Machine-learning estimates, not calculations

| formula | functional | remark | work of separation per unit area [J/m²] |
|---|---|---|---|
| BaNb7O9 (001) on top of CsBr (100) | ML-predicted r²SCAN+rVV10 | this method failed a lab check: work of separation | 0.57 |
| LaSn3 (100) on top of LaPb3 (100) | ML-predicted r²SCAN+rVV10 | - | 1.79 |